# Predictions of a model fitted to DFT (not calculations)

We ran ML-DFT-r2SCAN on the gadolinium aluminum germanide Gd2AlGe6 (C2/m, no. 12) and found that its B_0 is 79 GPa.